1. AgZnAlP₂ (space group P4̄m2): ML-HSEsol static k value 14
2. Zr₂CoRhBi₂ (space group Pm): ML-r2SCAN static k value 28
3. MgZrV3O8 (space group I41/acd): ML-r2SCANh static k value 15
4. LiYW₂O₈ (space group P1̄): ML-r2SCANh static k value 13